Estimates for ideal, clean interfaces

{"formula": "Nb(110) deposited on MoN(10−11)", "xc": "ML-estimated r2SCAN+rVV10", "remark": "this method has passed no lab check, and failed one on pairs that react", "interfacial work of separation [J m-2]": 4.3}